# Predictions of a model fitted to DFT (not simulated directly)

Li8ZrHf6N12 in P21, temperature: 300 by ML-r2SCAN -> mean lattice thermal conductivity with one isotope of each element at 300 K by the Boltzmann equation in r2SCAN 8 W/(m K)
BeB12H12 in P42/m, for T = 300 K by ML-r2SCAN -> isotopically pure lattice thermal conductivity 2.1 W/(m K)